Estimated by a model fitted to DFT

Within ML-HSE06, the Ge_Al-P_O complex in α-Al2O3 is found to have a binding energy (positive if they attract) (Ge_Al(+1) + P_O(+1) → Ge_Al–P_O(+2)) of 0.29 eV.

One Cu atom in an interstitial position next to an empty Ga lattice site in wurtzite GaN was studied in ML-predicted HSE06, where its pair binding energy (v_Ga(+1) + Cu_i(+1) → v_Ga–Cu_i(+2)) equals 2.03 eV.

Within surrogate HSE06, the Cu_i defect directly beside a single Ge atom replacing Si in alpha-quartz SiO2 [P3221] is found to have a stabilization energy of the pair in Ge_Si(0) + Cu_i(+2) → Ge_Si–Cu_i(+2) of 0.04 eV.

Ba in place of one Hf atom paired with La on the Hf site in monoclinic HfO2 was studied in ML-estimated HSE06, where its equilibrium binding energy at mid-gap equals -0.08 eV.